ML-HSE06 hybrid DFT gives NiCl3 in R-3 an estimated VBM–CBM gap of 0.96 eV.
ML-HSE06 hybrid DFT gives YbAs in Fm-3m an estimated VBM–CBM gap of 0.00 eV.